crystal & space group & method & mh* [m_e] \\
\hline
Pb3CdZr2Pr4Se14 & Fmm2 & ML-r2SCAN+rVV10 & 0.80 \\
MgMn3O10 & P-1 & ML-r2SCAN+U+rVV10 & 16.1 \\
CrGaF5 & C2/c & ML-r2SCAN+rVV10 & 10.7 \\
C18H16N2S2 & P21/c & ML-r2SCAN+rVV10 & 6.0 \\
Ag6V6Ca5O23 & P1 & ML-r2SCAN meta-GGA & 7.2 \\
PbCs2Br2Cl4 & I4/mmm & ML-r2SCAN+rVV10 & 1.87 \\
C7H13N3O3 & P21 & ML-r2SCAN+rVV10 & 8.5 \\
N12H4F6 & C2/c & ML-r2SCAN+rVV10 & 8.5 \\